Output of a DFT surrogate for real and hypothetical materials (not simulated directly):

* In₈FeCoGe₄ [Immm, #71]: ML-r2SCAN meta-GGA largest principal plasma frequency 3.19 eV
* SrFe₂C₂ [Fmmm, #69]: ML-r2SCAN meta-GGA largest principal plasma frequency 1.91 eV
* La₂Zr₂CuGeSe₉ [Amm2, #38]: ML-r2SCAN meta-GGA largest principal plasma frequency 2.42 eV
* La₂Pd₅Sn₂ [P4/mmm, #123]: ML-r2SCAN meta-GGA largest principal plasma frequency 4.13 eV
* TiMg₂SnC [P4/mmm, #123]: ML-r2SCAN meta-GGA largest principal plasma frequency 2.12 eV
* Zr₉In₂₀AgPd₁₈ [P4̄m2, #115]: ML-r2SCAN meta-GGA largest principal plasma frequency 3.56 eV
* Fr₂SrTlIn₂Pb₃ [P4/nmm, #129]: ML-r2SCAN meta-GGA largest principal plasma frequency 4.01 eV
* ScTa₆AlSn₂ [Pbam, #55]: ML-r2SCAN meta-GGA largest principal plasma frequency 3.32 eV
* ordered Nb₀.₇₅Ta₀.₂₅N [Pmn2₁, #31]: ML-r2SCAN meta-GGA largest principal plasma frequency 2.63 eV
* LaHfSn₃ [Cmmm, #65]: ML-r2SCAN meta-GGA largest principal plasma frequency 3.41 eV
* Sr₂CuRh₃Si₄ [P4̄m2, #115]: ML-r2SCAN meta-GGA largest principal plasma frequency 4.95 eV
* Er₂LuC₂ [P2₁/m, #11]: ML-r2SCAN meta-GGA largest principal plasma frequency 2.18 eV
* ordered Ba₀.₅Ca₀.₅Ag₃BiSe₅ [I4₁22, #98]: ML-r2SCAN+rVV10 largest principal plasma frequency 2.28 eV
* Y₂NbPd₉ [P4/mmm, #123]: ML-r2SCAN meta-GGA largest principal plasma frequency 3.35 eV
* SrLa₂₀Y₃In₁₂ [P6̄2m, #189]: ML-r2SCAN meta-GGA largest principal plasma frequency 1.73 eV
* La₇Sb₃N₂ [I4/mmm, #139]: ML-r2SCAN+rVV10 largest principal plasma frequency 3.75 eV